Estimates for ideal, clean interfaces

the CoAl(110)/MoSi2(001) interface was studied in ML-r2SCAN+rVV10 (remark: this method has passed no lab check, and failed one on pairs that react), where its ideal work of separation (W_sep) equals 3.83 J/m².